Calculated results with some random noise added

1. hafnia (HfO2) (Pca2_1, orthorhombic), (V_O + Al_Hf) complex: approximate HSE (+1/0) level relative to the valence band maximum 4.26 eV
2. beta-gallium(III) oxide (C2/m, monoclinic), (F_O + C_O) complex: approximate HSE binding energy of the complex (energy cost of separating the pair) for Fermi energy at mid-gap -0.54 eV
3. α-aluminum oxide, (Si_Al + C_O) complex: approximate HSE binding energy of the complex (energy cost of separating the pair) for neutral defects 5.15 eV
4. silicon (Si), (Bi_Si + B_Si) complex: approximate HSE binding energy of the complex (energy cost of separating the pair) for Fermi energy at the conduction band edge 0.63 eV